Estimates, from a fitted model

Table. ML-estimated formation energy [eV/at.].
W3Co 0.06
LiCoAs2O7 -1.60
Rb9LaMn6Br3Cl21 -2.01
Tl2SnCaS4 -0.93
AuSi4 0.03
Zr0.96Te0.04Br3.23 [P63/mcm, No. 193] -1.60
K2GeO3 [Cmc21] -2.08
GdRhO3 -2.45